Q: What does ML-r2SCAN+rVV10 with HSE06 band edges give for I on the Se site (I_Se) in bismuth diselenide (C2/m, No. 12) (remark: further charges may be stable)?
A: The donor level (0/1+) above E_v is 1.06 eV.

Task: estimate the ML-HSE result for La on Ca's site in Ca2TiSnSi2O10 (P-1) (remark: further charges may be stable).
Answer: donor level (0/1+) above E_v 3.92 eV

Task: estimate the ML-HSE result for O vacancy in Rb2MoAs2O9 (P-31m) (remark: further charges may be stable).
Answer: donor level (0/1+) above E_v 2.48 eV

Q: What does ML-DD-RSH-CAM give for Sr on the Ag site (Sr_Ag) in YAgS2 (Pnma, No. 62) (remark: further charges may be stable)?
A: The donor level (0/1+) above E_v is 3.05 eV.

Q: What does ML-HSE give for Pr on the Zn site (Pr_Zn) in MgZnTe2 (P-4m2, No. 115) (remark: further charges may be stable; 4f levels left out)?
A: The donor level (0/1+) above E_v is 2.33 eV.

Q: What does ML-r2SCAN with HSE06 band edges give for V on Ca's site in CaAs2O6 (P-31m) (remark: further charges may be stable)?
A: The donor level (0/1+) above E_v is 3.20 eV.

Task: estimate the ML-HSE result for N on the O site (N_O) in LiSiBO4 (I-4, No. 82) (remark: further charges may be stable).
Answer: donor level (0/1+) above E_v 1.40 eV

Task: estimate the ML-r2SCAN with HSE06 band edges result for the Hg vacancy (V_Hg) in Cs2Hg2CdSe3S (C2/m, No. 12) (remark: further charges may be stable).
Answer: donor level (0/1+) above E_v 0.54 eV